Surrogate-model predictions

ML-HSE06 gives N_Si with a neighbouring V_Si carrying total charge 0 in SiC (space group P63mc) (4H) an activation energy for migration of 6.49 eV.
estimated HSE06 gives the Si-on-Hf substitution immediately neighbouring interstitial Cu in polar orthorhombic HfO2 (space group Pca21) (remark: shallow levels aren't counted) a depth of the +3/+2 level below the CBM of 5.39 eV.
estimated HSE06 predicts that Al on Ga's site next to Nb on Ga's site in wurtzite GaN (remark: shallow levels aren't counted) has a +1/0 transition level relative to the CBM (downward) of 0.51 eV.